{"formula": "ScAsO₃(001)", "sg": "P2₁/c", "xc": "ML-r²SCAN", "valence band maximum below the vacuum level [eV]": 6.26}